Machine-learning estimates:

ML-r2SCAN with HSE06 band edges run on YAM (YAM), substitutional cobalt on the yttrium site, Δμ at the growth limit of lowest defect ΔH_f (remark: further charges may be stable) finished: formation energy with Fermi level in mid gap = 1.57 eV
ML-r2SCAN run on BaY2MnHPTe2F2 (R3m) finished: formation energy = -2.16 eV/atom
ML-r2SCAN+rVV10 run on SrHfO3(010) grown on ZrSe2(0001) (remark: this method failed a lab check) finished: work of separation = 0.52 J/m²
ML-r2SCAN+rVV10 with HSE06 band edges run on NiAl(110) on BAs(110) (zinc blende structure) finished: electron barrier = 1.47 eV
ML-r2SCAN with HSE06 band edges run on Cu2 Hf1 Te3 (No. 12), substitutional fluorine on the tellurium site (remark: further charges may be stable) finished: transition level above valence band (+1/0) = 0.50 eV
ML-HSE06, on the structure from r2SCAN+U run on Ni3 O12 Se1 Ti2 Zr1 (No. 33) finished: electronic permittivity = 4.74
ML-r2SCAN+rVV10 run on a-Te81Se13Sb6 (remark: a learned potential made the glass) finished: Young's modulus = 18.9 GPa
an ML model of a dielectric-dependent hybrid+SOC run on β-AlxIn1−xGaO3 (x = 0.5)/β-Al0.5In0.25Ga1.25O3 heterostructure, (010) orientation, at the in-plane lattice constant of β-Ga2O3 (remark: this method failed a lab check) finished: electron barrier from the first layer into the second = 0.34 eV
ML-r2SCAN with HSE06 band edges run on silicon (No. 194), interstitial silicon, Δμ at the growth limit of lowest defect ΔH_f (remark: further charges may be stable) finished: formation energy with Fermi level in mid gap = 3.73 eV
ML-r2SCAN run on Ga6 Rh3 Ru1 (11-20) surface (No. 156) finished: adsorption energy of H by r2SCAN = -0.36 eV
ML-r2SCAN+rVV10 run on amorphous Si85Sr15 oxynitride with 28% N (remark: a learned potential made the glass) finished: density = 2.87 g/cm³
ML-r2SCAN+rVV10 run on YH2(111) grown on tetragonal BaTiO3(110) (remark: this method failed a lab check) finished: work of separation = 1.57 J/m²